Surrogate-model predictions

[ML-HSE06] 2H-WSe2, Hf on W's site next to interstitial Cu: Fermi-level-dependent binding energy at mid-gap = 0.97 eV
[ML-predicted HSE06] monoclinic HfO2, B on the Hf sublattice and Ta at a site normally held by Hf side by side (remark: shallow levels aren't counted): location of ε(0/-1) above the valence band edge = 4.78 eV
[ML-HSE06] C (carbon) (Fd-3m), complex formed by vanadium in an interstitial position and a substitutional Al atom (remark: shallow levels aren't counted): (-/0) thermodynamic transition level above the valence band edge = 4.65 eV
[ML-estimated HSE06] α-Al2O3, 1NN complex of F substituting for O with one Se atom in place of a host O atom: complex binding energy for total charge +2 = -0.1 eV
[ML-HSE06] wurtzite AlN, complex of arsenic in place of one aluminum atom and carbon replacing a nitrogen atom: binding energy of the neutral pair = 3.23 eV
[estimated HSE06] rutile GeO2, substitutional Y on the Ge site and Ti occupying one Ge site side by side: neutral-state association energy = 0.22 eV
[ML-predicted r2SCAN] MgO (Fm-3m), vacancy-mediated Nb diffusion, rock-salt, on Mg's site, paired with a vacancy of Mg, charge -2: diffusion barrier = 2.64 eV
[ML-HSE06] fluorite CeO2, Zr_Ce substitutional defect in the first coordination shell of the Hf-on-Ce substitution: binding energy at E_F = mid-gap = 0.22 eV
[ML-estimated HSE06] α-quartz SiO2 (P3221), nearest-neighbor pair of a potassium atom at an interstitial site and phosphorus in place of one oxygen atom (remark: shallow levels aren't counted): position of the +2/+1 level above the VBM = 1.84 eV
[ML-HSE06] 4H-silicon carbide, vanadium interstitial adjacent to a C-on-Si antisite: association energy (positive if bound) for neutral defects = 1.89 eV
[surrogate r2SCAN] TiO2 (P42/mnm), Ti-site Y with an adjacent Ti vacancy in charge state -5, rutile: hopping barrier for long-range diffusion = 1.96 eV
[estimated HSE06] HfZrO4 (Pc), one W atom in place of a host Zr atom adjacent to the Li_Hf substitutional defect, an ordered alloy (remark: shallow levels aren't counted): -4/-5 thermodynamic level (from VBM) = 5.43 eV
[estimated HSE06] hafnon, HfSiO4, Zn on Si's site next to interstitial Cl: binding energy (positive if they attract) (Zn_Si(+1) + Cl_i(+2) → Zn_Si–Cl_i(+3)) = 0.76 eV
[ML-HSE06] monoclinic ZrO2 (P21/c), Hf_Zr-W_Zr complex (remark: shallow levels aren't counted): energy of the 0/-1 transition above the valence band top = 4.83 eV
[estimated HSE06] zinc-blende SiGe, vacancy of Si next to interstitial K, an ordered alloy: association energy for v_Si(-1) + K_i(+1) → v_Si–K_i(0) = 0.87 eV
[ML-HSE06] monoclinic Ga2O3, zinc substituting for gallium beside a Ga_O substitution: neutral-state association energy = 3.01 eV